Values estimated by a neural network for possibly hypothetical materials (not simulated directly)

When amorphous magnesium yttrium silicon oxide (Mg$_{0.53}$Y$_{0.25}$Si$_{0.22}$O$_{1.345}$) is calculated with ML-HSE (remark: a learned potential made the glass), the estimated gap with tail states is 5.1 eV. We ran ML-r²SCAN on amorphous Si57La34Al9 oxide (remark: a learned potential made the glass) and found that its estimated gap with tail states is 4.5 eV. When amorphous As28Ti9Se63 is calculated with ML-r²SCAN+D3 (remark: a learned potential made the glass), the estimated E$_{g}$ (without band tails) is 1.5 eV. We ran ML-r²SCAN on amorphous Si77Sc15Y8 oxynitride with 11% N (remark: a learned potential made the glass) and found that its estimated gap with tail states is 3.8 eV.